Estimates for ideal, clean interfaces

ML-estimated r2SCAN+rVV10 run on rhombohedral NaInS₂(101̄4)/tetragonal SrMoO₄(001) interface finished: work of separation = 0.67 J/m²
ML-estimated r2SCAN+rVV10 run on cubic ScB₁₂(111)/fcc Rh(111) interface finished: work of separation = 5.91 J/m²
ML-estimated r2SCAN+rVV10 run on P-6m2 WC(10-11) on Imma BaAg2(011) finished: work of separation = 1.81 J/m²
ML-estimated r2SCAN+rVV10 run on zircon-type HfSiO₄(101)/orthorhombic YF₃(010) interface finished: work of separation = 0.94 J/m²
ML-estimated r2SCAN+rVV10 run on cubic Co₂MnGa(111)/bcc Cr(111) interface finished: work of separation = 5.47 J/m²
ML-estimated r2SCAN+rVV10 run on orthorhombic GdAlO₃(001)/tetragonal HfO₂(100) interface finished: work of separation = 2.16 J/m²
ML-estimated r2SCAN+rVV10 run on FeB-type ZrGe(110)/orthorhombic LaFeO₃(100) interface (remark: this method failed a lab check: work of separation) finished: work of separation = 2.12 J/m²
ML-estimated r2SCAN+rVV10 run on WC-ended ζ-Fe2N-structured W₂C(110)/Y(0001) interface (remark: this method has passed no lab check, and failed one on pairs that react) finished: work of separation = 4.05 J/m²